## In2VO4(AsO4) (No. 51)
ML-DFT-r2SCAN results
distance to the next conduction band: 0.03 eV

## RbAlSi3O8 (P-43m)
ML-DFT-r2SCAN results
distance to the next conduction band: 1.80 eV

## AgCO2 (No. 14)
ML-DFT-r2SCAN results
distance to the next conduction band: 0.02 eV

## BaSr2CaO4 (P2/m)
ML-r²SCAN+rVV10 results
distance to the next conduction band: 0.49 eV

## KMoS2 (No. 194)
ML-DFT-r2SCAN results
distance to the next conduction band: 0.22 eV

## CaSO4 (No. 63)
ML-DFT-r2SCAN results
distance to the next conduction band: 0.74 eV

## Sr2SiO4 (No. 138)
ML-DFT-r2SCAN results
distance to the next conduction band: 0.35 eV

## C18H24N6NiS4 (C2)
ML-r²SCAN+rVV10 results
distance to the next conduction band: 0.21 eV

## InWO4F (Pm)
ML-DFT-r2SCAN results
distance to the next conduction band: 0.17 eV

## CrAs3O9 (P-3c1)
ML-DFT-r2SCAN results
distance to the next conduction band: 0.32 eV

## K2S2O7 (No. 2)
ML-DFT-r2SCAN results
distance to the next conduction band: 1.22 eV

## NaTe2H3S3N3O2 (No. 2)
ML-r²SCAN+rVV10 results
distance to the next conduction band: 0.23 eV

## BaGaSe3 (No. 2)
ML-DFT-r2SCAN results
distance to the next conduction band: 0.49 eV

## Rb4La3YSe8 (No. 164)
ML-r²SCAN+rVV10 results
distance to the next conduction band: 0.05 eV

## Rb3Tl(SeO4)2 (No. 164)
ML-DFT-r2SCAN results
distance to the next conduction band: 1.22 eV

## Cs2SnS3 (No. 63)
ML-r²SCAN+rVV10 results
distance to the next conduction band: 0.41 eV

## Rb2LiNbS4 (No. 2)
ML-r²SCAN+rVV10 results
distance to the next conduction band: 0.06 eV

## BiTe2F4 (No. 2)
ML-r²SCAN+rVV10 results
distance to the next conduction band: 0.75 eV

## La3Zn3Ge2TaO14 (No. 150)
ML-DFT-r2SCAN results
distance to the next conduction band: 0.76 eV

## Ca4O(TaO4)2 (No. 4)
ML-DFT-r2SCAN results
distance to the next conduction band: 0.04 eV

## Tl2CdHgF6 (P4/mmm)
ML-DFT-r2SCAN results
distance to the next conduction band: 2.08 eV

## SrYPTe (No. 161)
ML-r²SCAN+rVV10 results
distance to the next conduction band: 2.27 eV

## Ni(NH3)CN (Pbcm)
ML-r²SCAN+rVV10 results
distance to the next conduction band: 0.06 eV

## BaAcAlS4 (P21/m)
ML-r²SCAN+rVV10 results
distance to the next conduction band: 1.08 eV